# Neural-network predictions for known or invented materials (not calculations)

Calculations on the Sc3Se (130) surface in No. 63 with ML-DFT-r2SCAN yield a surface energy per unit area of 1.08 J/m2.
With ML-r2SCAN+rVV10, we obtain for the YSc3Rh4Te4 (111) surface in No. 3 a surface energy per unit area of 1.31 J/m2.
With ML-DFT-r2SCAN, we obtain for the Ti5Fe4Ni (110) surface in No. 123 a surface energy per unit area of 2.23 J/m2.
Calculations on the As2S9 (100) surface in No. 199 with ML-DFT-r2SCAN yield a surface energy per unit area of 0.06 J/m2.
With ML-DFT-r2SCAN, we obtain for the W3SiN5 (10-11) surface in No. 150 a surface energy per unit area of 2.32 J/m2.
With ML-DFT-r2SCAN, we obtain for the Hf2Ta13Pd3 (001) surface in No. 35 a surface energy per unit area of 2.35 J/m2.
Calculations on the GaPaO4 (010) surface in No. 13 with ML-DFT-r2SCAN yield a surface energy per unit area of 0.90 J/m2.
With ML-DFT-r2SCAN, we obtain for the RaGaAlS4 (100) surface in No. 125 a surface energy per unit area of 0.29 J/m2.
With ML-DFT-PBEsol, we obtain for the Ti3In (131) surface in No. 63 a surface energy per unit area of 1.86 J/m2.
Calculations on the Bi2NiO6 (110) surface in No. 136 with ML-DFT-r2SCAN yield a surface energy per unit area of 0.92 J/m2.
Calculations on the CaBe3O4 (010) surface in No. 40 with ML-DFT-r2SCAN yield a surface energy per unit area of 1.22 J/m2.
With ML-DFT-r2SCAN, we obtain for the Nb8C7 (111) surface in No. 225 a surface energy per unit area of 2.74 J/m2.